These calculated values have been blurred a little, so none is exact

According to approximate HSE06, a complex of one P atom in place of a host Si atom and the Si monovacancy at nearest-neighbour separation in silicon has a binding energy (positive if they attract) (P_Si(+1) + v_Si(0) → P_Si–v_Si(+1)) of 0.51 eV.
According to approximate HSE06, a complex of carbon replacing an aluminum atom and a gallium atom occupying an aluminum site in α-Al2O3 has a binding energy (positive if they attract) (C_Al(+3) + Ga_Al(0) → C_Al–Ga_Al(+3)) of 0.11 eV.
At the approximate HSE06 level, substitutional B on the C site and a single Be atom replacing Si on neighbouring sites in 4H-SiC (remark: B_C–Be_Si(+3) can rearrange into a lower defect; B_C–Be_Si can rearrange into a lower defect) shows a charge-conserving binding energy for B_C(+1) + Be_Si(0) + 2 h⁺ → B_C–Be_Si(+3) of 3.25 eV.
At the approximate HSE06 level, a complex of N replacing an O atom and a W_Hf substitution in Hf0.5Zr0.5O2 in hafnia's polar orthorhombic form, with Hf and Zr in alternate (001) planes (remark: the host may rearrange around N_O–W_Hf(+7); N_O–W_Hf(+7) may not be converged; the host may rearrange around N_O(+5); N_O(+5) may not be converged; a level of N_O–W_Hf may be missing) shows a pair binding energy (N_O(+5) + W_Hf(+2) → N_O–W_Hf(+7)) of -0.9 eV.
At the approximate HSE06 level, Lu on Hf's site next to Sc on Hf's site in baddeleyite-type HfO2 (remark: the host may rearrange around Lu_Hf–Sc_Hf(+1)) shows a (+1/0) level measured from the valence band maximum of 0.44 eV.
At the approximate HSE06 level, a nearest-neighbor pair of a Ge atom occupying an Al site and a Be_Al substitution in w-AlN shows a binding energy when E_F lies at the conduction band's bottom of -0.21 eV.